Neither calculated nor measured, every value below is a machine-learned model's estimate of what the named method would find. Some random noise has been added.

Evaluating the binding energy (separated minus paired, all defects neutral) for the Cl interstitial adjacent to an interstitial Pt atom in α-Al2O3 with surrogate HSE06 gives 5.7 eV.
The entry for the Cu(111)/Ru-ended RuSi(111) (caesium chloride structure) junction incorporating Mg impurities at 3.9e14 cm⁻² (remark: not checked against measurements) records the surrogate r2SCAN work of separation after relaxation as 2.4 J/m².
The short answer is that the surrogate HSE06 incremental binding energy (separate cluster and interstitial minus the combined complex, all neutral) for the complex formed when one C atom in an interstitial position joins the dopant-decorated vacancy SbV in germanium is 3.60 eV.
Here the pairwise binding energy for InGaAs2 (P-4m2) containing Cu at a site normally held by Ga and one W atom in place of a host In atom as nearest neighbours (remark: all defects neutral) is given by surrogate HSE06 as about 0.1 eV.
The short answer is that the surrogate r2SCAN interfacial work of separation for the interface between Pb(001) and Pd2Si(10-11) (Fe2P structure) containing 0.43 ML of C (remark: not checked against measurements) is 0.9 J/m².
Note on the TiAl(101)-on-Al-ended V2AlC(0001) (211 MAX structure) interface carrying 6.0 atoms of F per square nanometre (remark: this method has passed no lab check, and failed one on pairs that react): relaxed work of separation with surrogate r2SCAN+rVV10 is 1.2 J/m2.
Going by surrogate HSE06, the association energy (energy released on pairing, with all species neutral) for the 1NN complex of an interstitial Cl atom with the O interstitial in litharge-type SnO should be about 0.6 eV.
The surrogate HSE06 data give the pair binding strength (energy by which the neutral pair lies below its separate neutral constituents) for LaAlO3 with Re at a site normally held by Al sitting right next to Sb substituting for O as about 1.2 eV.
In the surrogate HSE06 description of the S2As2V cluster in silicon (remark: all defects neutral), the cumulative binding energy is about 8.95 eV.
Surrogate r2SCAN segregation energy (final minus initial energy as the dopant leaves the semiconductor interior for the best interface site) for interstitial Cl placed at the amorphous Zr0.9Al0.1O1.95-on-Si(001) interface (remark: an idealized interface; a learned potential made the glass): about -5.3 eV.
Next is substitutional vanadium on the Si site directly beside the Zn interstitial in Si, where surrogate HSE06 puts the defect-pair binding energy (all species neutral, positive for attraction) at 1.3 eV.
Property: relaxed work of adhesion; system: Na(110) on ruthenium diboride-type OsB2(110) with an amount of Si equivalent to 1.33 ML between them (remark: not checked against measurements); surrogate r2SCAN value: 1.3 J/m2.
